## monolayer MoS2 on NbC(100)
ML-r²SCAN+rVV10 results
ideal work of separation (unrelaxed): 0.73 J m-2

## Th6Mn23-type Hf<sub>6</sub>Co<sub>23</sub>
ML-PBEsol results
electron-phonon resistivity at 300 K: 50 micro-ohm cm

## calcium copper thorium sulfide (Ca<sub>2</sub>Cu<sub>2</sub>ThS<sub>5</sub>) [C2/m]
ML-r2SCAN results
hole eff. mass: 1.27 m_e

## In0.25Al0.6875Ga0.0625As0.4375P0.5625/In0.125Ga0.875As on GaAs0.875Sb0.125(001)
ML-HSE06 + SOC results
remark: this method failed a lab check
conduction band offset ΔE<sub>c</sub> (positive if lower in In<sub>0.25</sub>Al<sub>0.6875</sub>Ga<sub>0.0625</sub>As<sub>0.4375</sub>P<sub>0.5625</sub>): -0.30 eV

## MgGeO3 [P21/c], (100) surface
ML-r2SCAN results
ionization energy: 7.39 eV

## LuSbBr<sub>3</sub> [P-3]
ML-HSE06 results
estimated band gap: 1.37 eV

## lanthanum indium nickel germanide (La<sub>4</sub>In<sub>2</sub>Ni<sub>7</sub>Ge<sub>6</sub>) [Fm-3m]
ML-r2SCAN results
estimated band gap: 0.00 eV

## PrB<sub>2</sub>O<sub>4</sub>Cl [P2<sub>1</sub>]
ML-r2SCAN results
static dielectric constant κ: 9.4

## film of L12 CuAu<sub>3</sub> (111) on tetragonal InGaSb<sub>2</sub> (100) [zincblende (110)], coincidence cell 2
ML-r²SCAN+rVV10 results
remark: this method failed a lab check
work of separation W<sub>sep</sub>: 1.35 J m-2

## C [P63/mmc], dilute N solute on C's site
ML-r²SCAN+rVV10 results
solution energy relative to the elemental solute: 1.02 eV

## Ga<sub>5</sub>SbTe<sub>6</sub>AsP<sub>3</sub> [P-1], temperature: 300
ML-r2SCAN results
isotropic average of the lattice thermal conductivity tensor at 300 K without isotopic disorder (phonon Boltzmann equation, r2SCAN meta-GGA): 2.94 W/(m K)

## amorphous silicon-antimony-tellurium-selenium (10 at.% Si, 10 at.% Sb, 35 at.% Te and 45 at.% Se)
ML-r²SCAN+D3 results
remark: a learned potential made the glass
estimated band gap excluding tail states: 1.27 eV